According to ML-r2SCAN+U, the TlBrO₄(100) surface [Pnma] has an ionization energy of 7.64 eV.
At the ML-r2SCAN+U+rVV10 level, the (201) surface plane of titanium(IV) carbonate (Ti(CO₃)₂) [Pa3̄] shows an ionization energy of 8.03 eV.
At the ML-r2SCAN level, the KYSe₄(001) surface [P4/nbm] shows an ionization energy of 1.30 eV.
According to ML-r2SCAN+rVV10, the Au₃BiSe₃(211) surface [P2₁3] has an ionization energy of 5.36 eV.
At the ML-r2SCAN level, the (001) surface of LaSb3S6 [P21/m] shows an ionization energy of 6.00 eV.
At the ML-r2SCAN level, the ZnPH₃₁C₃₂O₆(230) surface [Pc] shows an ionization energy of 5.39 eV.
At the ML-r2SCAN level, the YSb₃O₉(010) surface [Cmcm] shows an ionization energy of 7.35 eV.
According to ML-r2SCAN, the (10-11) surface of Cu3VTe3Se [R3m] has an ionization energy of 4.51 eV.
According to ML-r2SCAN, the (013) surface plane of rubidium thiocyanate (RbSCN) [Pnma] has an ionization energy of 5.70 eV.
At the ML-r2SCAN+rVV10 level, the (211) surface of CsTe2Al [Fm-3m] shows an ionization energy of 4.53 eV.
At the ML-r2SCAN+rVV10 level, the CdFe₂I₈(100) surface [C2/m] shows an ionization energy of 6.39 eV.
At the ML-r2SCAN level, the Ba₃ZnSe₄(0001) surface [R3̄c] shows an ionization energy of 4.63 eV.
At the ML-r2SCAN level, the (001) surface of TlSc11Al12N24 [Pm] shows an ionization energy of 4.74 eV.
According to ML-r2SCAN+rVV10, the VZn₁₄Hg₁₀S₂₅(101̄0) surface [R32] has an ionization energy of 5.13 eV.
According to ML-r2SCAN+rVV10, the K₂NbMo₇S₁₆(011) surface [P1] has an ionization energy of 4.53 eV.
At the ML-r2SCAN+D4 level, the o-CsCu₅S₃(010) surface shows an ionization energy of 2.68 eV.